Values estimated by a neural network (not first-principles results):

Crystal & Space group & Theory & Remark & Result \\
\hline
ErFeB$_3$N$_3$O$_{15}$ & #62 & ML-r2SCAN+U & 4f moments left out & maximum local magnetic moment 4.1 Bohr magnetons \\
CoPdIn2O6 & Cmmm & ML-r2SCAN+U and HSE06 & - & highest infrared intensity among the vibrational modes 1524 km/mol \\